(HfO2)0.601(Ta2O5)0.266(La2O3)0.133 glass / ML-r2SCAN (remark: a learned potential made the glass) / static dielectric constant ε0: 20
amorphous Si67B27Al6 oxynitride with 50% N / ML-r2SCAN (remark: a learned potential made the glass) / static dielectric constant ε0: 5.7
amorphous Hf60C40 oxynitride with 50% N / ML-r2SCAN (remark: a learned potential made the glass) / static dielectric constant ε0: 20
amorphous Sn42Ge41In17 oxide / ML-r2SCAN (remark: a learned potential made the glass) / static dielectric constant ε0: 12
(SiO2)0.458(TiO2)0.425(Al2O3)0.117 glass / ML-r2SCAN (remark: a learned potential made the glass) / static dielectric constant ε0: 9
Al6Sb14Se80 glass / ML-r2SCAN (remark: a learned potential made the glass) / static dielectric constant ε0: 14
(K2O)0.86(P2O5)0.14 glass / ML-r2SCAN (remark: a learned potential made the glass) / static dielectric constant ε0: 10
(TiO2)0.55(SiO2)0.32(HfO2)0.13 glass / ML-r2SCAN (remark: a learned potential made the glass) / static dielectric constant ε0: 14
La0.76Si0.24O1.08N0.36 glass / ML-r2SCAN (remark: a learned potential made the glass) / static dielectric constant ε0: 24
(Nb2O5)0.325(GeO2)0.384(ZnO)0.291 glass / ML-r2SCAN (remark: a learned potential made the glass) / static dielectric constant ε0: 15
B57N25H18 glass (at.%, 2.031 g/cm3) / ML-r2SCAN (remark: a learned potential made the glass) / static dielectric constant ε0: 7.5
Si72Sb15B13 glass (2.233 g/cm3) / ML-r2SCAN (remark: a learned potential made the glass) / static dielectric constant ε0: 19
amorphous Mg69Y20Si11 oxynitride with 13% N / ML-r2SCAN (remark: a learned potential made the glass) / static dielectric constant ε0: 12
amorphous Mn42Ti30Hf28 oxynitride with 5% N / ML-r2SCAN (remark: a learned potential made the glass) / static dielectric constant ε0: 18
amorphous W67Fe18In15 oxide / ML-r2SCAN (remark: a learned potential made the glass) / static dielectric constant ε0: 11
amorphous Al43Hf27Zr22Si8 oxide / ML-r2SCAN (remark: a learned potential made the glass) / static dielectric constant ε0: 14
(ZnO)0.57(MgO)0.26(SiO2)0.17 glass / ML-r2SCAN (remark: a learned potential made the glass) / static dielectric constant ε0: 10
Si0.88Zr0.12O0.068N1.288 glass / ML-r2SCAN (remark: a learned potential made the glass) / static dielectric constant ε0: 10
amorphous Si50Sn44Zn6 oxide / ML-r2SCAN (remark: a learned potential made the glass) / static dielectric constant ε0: 8
(ZnO)0.47(WO3)0.437(Al2O3)0.093 glass / ML-r2SCAN (remark: a learned potential made the glass) / static dielectric constant ε0: 10
amorphous Te47Al40Ca13 oxynitride with 50% N / ML-r2SCAN (remark: a learned potential made the glass) / static dielectric constant ε0: 15
As45Te50Se5 glass / ML-r2SCAN (remark: a learned potential made the glass) / static dielectric constant ε0: 24
amorphous Al34Ge27Sn24Nb15 oxide / ML-r2SCAN (remark: a learned potential made the glass) / static dielectric constant ε0: 11
(SnO2)0.773(Ta2O5)0.227 glass / ML-r2SCAN (remark: a learned potential made the glass) / static dielectric constant ε0: 16
(Ta2O5)0.515(SiO2)0.379(TiO2)0.106 glass / ML-r2SCAN (remark: a learned potential made the glass) / static dielectric constant ε0: 14
amorphous W14P14Se65Te7 / ML-r2SCAN (remark: a learned potential made the glass) / static dielectric constant ε0: 12
(TiO2)0.63(BaO)0.33(SnO2)0.04 glass / ML-r2SCAN (remark: a learned potential made the glass) / static dielectric constant ε0: 19
(Al2O3)0.457(Nb2O5)0.267(ZrO2)0.276 glass / ML-r2SCAN (remark: a learned potential made the glass) / static dielectric constant ε0: 15
(GeO2)0.733(Ga2O3)0.163(PbO)0.105 glass / ML-r2SCAN (remark: a learned potential made the glass) / static dielectric constant ε0: 9
(Nb2O5)0.347(Y2O3)0.266(TiO2)0.387 glass / ML-r2SCAN (remark: a learned potential made the glass) / static dielectric constant ε0: 24
(B2O3)0.34(Al2O3)0.321(Li2O)0.226(SiO2)0.113 glass / ML-r2SCAN (remark: a learned potential made the glass) / static dielectric constant ε0: 6.0
Sb43Te52Se5 glass / ML-r2SCAN (remark: a learned potential made the glass) / static dielectric constant ε0: 42